Surrogate-model predictions

ML-estimated r2SCAN+rVV10 gives the cubic hafnium oxide (110)/beryllium fluoride (101̄0) interface a work of separation of 1.5 J/m².

ML-estimated r2SCAN+rVV10 predicts that P63/mmc Hf(0001) on Im-3m Cs(110) has a work of separation of 0.8 J/m².